ML estimates for known or invented materials (not simulated directly).

When the SrTiSiO<sub>5</sub>(11-1) surface (No. 15) is calculated with ML-r2SCAN, the ionization energy is 6.3 eV.
We ran ML-HSE06 on AgHg<sub>2</sub>AlS<sub>4</sub> (No. 121) and found that its static permittivity is 14.
We ran ML-r2SCAN+rVV10 with HSE06 band edges on F-43m GaN(110) on C2/m AlNbO4(001) and found that its valence offset (film less substrate) is 1.9 eV.
When melt-quenched amorphous Si<sub>0.59</sub>Sr<sub>0.36</sub>Al<sub>0.05</sub>O<sub>x</sub> is calculated with ML-r2SCAN (remark: a learned potential made the glass), the predicted gap with tail states is 4.3 eV.
We ran ML-r2SCAN+rVV10 on a learned potential's paths on migration of the Mg vacancy in BiMg<sub>3</sub>O<sub>5</sub> (No. 58) (ion charge: 2, path: the easiest) and found that its migration barrier is 1.2 eV.
When amorphous Ta52Si48 oxide is calculated with ML-r2SCAN+rVV10 (remark: a learned potential made the glass), the density is 5.0 g/cm³.
We ran ML-r2SCAN on Ta<sub>3</sub>Nb<sub>3</sub>Rh<sub>2</sub> (No. 25) and found that its plasma frequency is 3.8 eV.
We ran ML-r2SCAN on melt-quenched amorphous Se<sub>0.68</sub>As<sub>0.19</sub>La<sub>0.13</sub> (remark: a learned potential made the glass) and found that its static dielectric constant is 15.
When BaV<sub>3</sub>O<sub>6</sub> (No. 12) is calculated with ML-HSE06, the predicted band gap is 1.6 eV.
When O-doped W at 600 K is calculated with ML-r2SCAN, the free energy of segregation to grain boundaries is -3.2 eV.
When a-Si0.448C0.552:H (4 at.% H, 2.591 g/cm3) is calculated with ML-r2SCAN (remark: a learned potential made the glass), the static dielectric constant is 11.
When V<sub>Ru</sub><sup>0</sup> in Be<sub>3</sub>Ru<sub>8</sub>Ge<sub>5</sub> (No. 8) (Ru-rich growth conditions) is calculated with ML-r2SCAN, the defect formation energy is 0.6 eV.
We ran ML-RPBE on the B<sub>4</sub>Al<sub>2</sub>O<sub>9</sub>(100) surface (No. 12) and found that its adsorption energy of OH by RPBE is 2.0 eV.
When Te<sub>11</sub>Pb<sub>8</sub> (No. 15) is calculated with ML-r2SCAN (remark: without LO-TO splitting), the top optical phonon is 149 cm-1.
We ran ML-r2SCAN on Li<sub>6</sub>Mg<sub>3</sub>Hg<sub>4</sub>Se<sub>10</sub> (No. 119) and found that its electronic permittivity by r2SCAN is 6.0.
When Zn<sub>2</sub>Ga<sub>4</sub>Co<sub>8</sub>Cu<sub>3</sub> (No. 139) is calculated with ML-r2SCAN, the predicted band gap is 0.0 eV.